Surrogate-model predictions

ML-hybrid DFT (HSE06) gives a complex of the hydrogen interstitial and a magnesium-for-yttrium substitution (H_i–Mg_Y) in bixbyite Y2O3 a pairing energy (positive means attraction) for (Mg_Y-H_i)^0 from Mg_Y^-1 + H_i^+1 of 0.68 eV.

ML-predicted hybrid DFT (HSE06) gives interstitial ruthenium diffusion in cubic Al5Y3O12 (space group Ia-3d) (garnet, doubly positive) a migration barrier of 1.5 eV.

ML-DFT (r2SCAN) gives diffusion of the F_S-v_S complex in cubic ZnS (space group F-43m) (zinc-blende, singly positive) a migration barrier of 2.5 eV.

ML-estimated hybrid DFT (HSE06) gives a complex of the hydrogen interstitial and a barium-for-zinc substitution (H_i–Ba_Zn) in ZnSe a pairing energy (positive means attraction) for (Ba_Zn-H_i)^+1 from Ba_Zn^0 + H_i^+1 of 0.34 eV.

ML-estimated hybrid DFT (HSE06) predicts that P migration by the interstitial mechanism in Ga2O3 (space group C2/m) (β-phase, charge -1) has a migration barrier of 0.95 eV.

estimated hybrid DFT (HSE06) predicts that Sc on Zr's site next to interstitial Cr in monoclinic ZrO2 (space group P21/c) has a pairing energy (positive means attraction) for (Sc_Zr-Cr_i)^0 from Sc_Zr^-1 + Cr_i^+1 of 0.49 eV.

ML-predicted hybrid DFT (HSE06) predicts that interstitial cobalt diffusion in orthorhombic HfO2 (space group Pca21) (polar orthorhombic, singly positive) has a migration barrier of 2.01 eV.

ML-estimated DFT (r2SCAN) gives interstitial gold diffusion in cubic CaF2 (space group Fm-3m) (fluorite-type, triply positive) a migration barrier of 2.25 eV.

ML-estimated hybrid DFT (HSE06) gives a complex of the vanadium interstitial and a titanium-for-lanthanum substitution in A-La2O3 a pairing energy (positive means attraction) for (Ti_La-vanadium_i)^+5 from Ti_La^+1 + vanadium_i^+4 of 0.45 eV.

estimated hybrid DFT (HSE06) predicts that Pd on Si's site next to interstitial Cl in diamond cubic Si (space group Fd-3m) has a pairing energy (positive means attraction) for p-type limit, EF = Ev of 0.57 eV.

ML-hybrid DFT (HSE06) gives a complex of a titanium-for-silicon substitution and a chlorine-for-carbon substitution (Ti_Si–Cl_C) in 4H-SiC a pairing energy (positive means attraction) for (Cl_C-Ti_Si)^+3 from Cl_C^+3 + Ti_Si^0 of 0.95 eV.

ML-hybrid DFT (HSE06) gives Be on Zn's site next to Li on In's site in InGaZnO4 (space group P2/m) (an ordered alloy) a pairing energy (positive means attraction) for n-type limit, EF = Ec of 0.02 eV.

ML-predicted hybrid DFT (HSE06) predicts that a complex of an iodine-for-tellurium substitution and a hafnium-for-cadmium substitution (I_Te–Hf_Cd) in CdTe has a pairing energy (positive means attraction) for (Hf_Cd-I_Te)^+3 from Hf_Cd^+2 + I_Te^+1 of -0.69 eV.

surrogate hybrid DFT (HSE06) predicts that a complex of the copper interstitial and a silicon-for-oxygen substitution (Cu_i–Si_O) in rutile (TiO2) has a pairing energy (positive means attraction) for (Si_O-Cu_i)^0 from Si_O^-1 + Cu_i^+1 of 0.6 eV.

ML-estimated hybrid DFT (HSE06) gives Sn on Ga's site next to interstitial K in wurtzite GaN (space group P63mc) (remark: shallow levels aren't counted) an E(+2/0) - E_VBM of 3.09 eV.

estimated hybrid DFT (HSE06) predicts that a complex of the carbon interstitial and a tin-for-zinc substitution (C_i–Sn_Zn) in ZnO (remark: shallow levels aren't counted) has an E_CBM - E(+3/+2) of 2.01 eV.

estimated hybrid DFT (HSE06) gives a complex of a tantalum-for-hafnium substitution and a manganese-for-hafnium substitution (Ta_Hf–Mn_Hf) in monoclinic ZrHfO4 (space group Pc) (modeled as an ordered alloy) (remark: shallow levels aren't counted) an E(+1/0) - E_VBM of 1.76 eV.

estimated hybrid DFT (HSE06) gives a complex of a silicon-for-gallium substitution and a potassium-for-gallium substitution (Si_Ga–K_Ga) in GaAs a pairing energy (positive means attraction) for (K_Ga-Si_Ga)^+1 from K_Ga^0 + Si_Ga^+1 of 0.43 eV.

surrogate hybrid DFT (HSE06) gives a complex of the potassium interstitial and a missing oxygen atom (K_i–v_O) in theta-Al2O3 a pairing energy (positive means attraction) for (v_O-K_i)^-1 from v_O^0 + K_i^-1 of 1.37 eV.

estimated hybrid DFT (HSE06) gives a complex of a tin-for-aluminum substitution and an arsenic-for-nitrogen substitution (Sn_Al–As_N) in AlN (remark: shallow levels aren't counted) an E(+4/+3) - E_VBM of 0.04 eV.

surrogate hybrid DFT (HSE06) predicts that a complex of a titanium-for-tungsten substitution and a gallium-for-tungsten substitution (Ti_W–Ga_W) in 2H-WSe2 has a pairing energy (positive means attraction) for (Ga_W-Ti_W)^-2 from Ga_W^-1 + Ti_W^-1 of -0.21 eV.

ML-predicted hybrid DFT (HSE06) predicts that Ga on O's site next to Sn on Al's site in rhombohedral LaAlO3 (space group R-3c) has a pairing energy (positive means attraction) for (Ga_O-Sn_Al)^-2 from Ga_O^-2 + Sn_Al^0 of 0.84 eV.

ML-predicted hybrid DFT (HSE06) predicts that a complex of an antimony-for-silicon substitution and a copper-for-silicon substitution (Sb_Si–Cu_Si) in sinoite (Si2N2O) has a pairing energy (positive means attraction) for (Cu_Si-Sb_Si)^+1 from Cu_Si^0 + Sb_Si^+1 of 0.5 eV.

surrogate hybrid DFT (HSE06) gives Bi on Ge's site next to interstitial vanadium (V, which isn't a vacancy) in diamond-cubic Ge (space group Fd-3m) a pairing energy (positive means attraction) for (Bi_Ge-vanadium_i)^+2 from Bi_Ge^+1 + vanadium_i^+1 of -0.07 eV.